Surrogate-model predictions

Task: estimate the ML-DFT-HSE06 result for Ca incorporated on the Zn sublattice paired with Mg incorporated on the Ga sublattice in indium gallium zinc oxide in P2/m (atomically ordered alloy).
Answer: binding energy Eb (Fermi level in the middle of the gap, energy cost of separating the pair) -0.02 eV

Task: estimate the ML-estimated DFT-HSE06 result for Nb incorporated on the Si sublattice paired with the C vacancy in zinc blende carborundum.
Answer: binding energy Eb ((Nb_Si-V_C)⁻¹ from Nb_Si⁰ + V_C⁰ + e⁻, energy cost of separating the pair) 3.04 eV